Machine-learning estimates, not calculations

estimated r2SCAN+rVV10 gives I4/mcm RbN3(112) on top of Fm-3m CrN(100) a work of separation of 0.76 J/m².
estimated r2SCAN+rVV10 gives Fm-3m Pd(111) on top of Pm-3m TiIr3(110) a work of separation of 4.36 J/m².